* TeZrN2 in P4/mmm: ML-PBEsol electrical resistivity at 300 K 25 μΩ·cm
* Cu2V4Sr3 in I-42m: ML-PBEsol electrical resistivity at 300 K 100 μΩ·cm
* Pd5Sr in P6/mmm: ML-r²SCAN electrical resistivity at 300 K 20 μΩ·cm
* RuZn2As4B2 in Cmmm: ML-PBEsol electrical resistivity at 300 K 50 μΩ·cm
* Ir3Pr2P5 in Ibam: ML-r²SCAN electrical resistivity at 300 K 83 μΩ·cm
* Rh5BeSc2B2 in P4/mbm: ML-PBEsol electrical resistivity at 300 K 23 μΩ·cm
* ZnPt2P2 in I4/mmm: ML-r²SCAN electrical resistivity at 300 K 30 μΩ·cm
* Fe2RhGe in F-43m: ML-PBEsol electrical resistivity at 300 K 18 μΩ·cm
* PdNiPr in Pnma: ML-r²SCAN electrical resistivity at 300 K 35 μΩ·cm
* In8Ce6SiGe2C9 in C2/m: ML-PBEsol + SOC electrical resistivity at 300 K 60 μΩ·cm
* Dy4Ru7Si6 in Im-3m: ML-r²SCAN electrical resistivity at 300 K 91 μΩ·cm
* Pd2CuZn9 in P-1: ML-r²SCAN electrical resistivity at 300 K 9 μΩ·cm
* RuLaGe in P4/nmm: ML-r²SCAN electrical resistivity at 300 K 69 μΩ·cm
* Hf2Te in I4/mmm: ML-r²SCAN electrical resistivity at 300 K 43 μΩ·cm
* IrNbHf2 in P4/mmm: ML-PBEsol + SOC electrical resistivity at 300 K 24 μΩ·cm
* NiTa2As in P21/m: ML-r²SCAN electrical resistivity at 300 K 37 μΩ·cm
* Os2Eu2B2C in C2/m: ML-r²SCAN electrical resistivity at 300 K 50 μΩ·cm
* Pt3Ga4LiNa in Cmce: ML-PBEsol electrical resistivity at 300 K 24 μΩ·cm
* AlTi8N4 in I4/m: ML-r²SCAN electrical resistivity at 300 K 56 μΩ·cm
* ThLaBaTe3 in P3m1: ML-r²SCAN electrical resistivity at 300 K 61 μΩ·cm
* Tl12ErHo3 in I4/m: ML-r²SCAN electrical resistivity at 300 K 27 μΩ·cm
* GaAg2K2 in Immm: ML-r²SCAN electrical resistivity at 300 K 38 μΩ·cm
* Al2BeTi17Ge5 in I4/m: ML-r²SCAN electrical resistivity at 300 K 123 μΩ·cm
* Li2NpTi3N in Fd-3m: ML-r²SCAN electrical resistivity at 300 K 152 μΩ·cm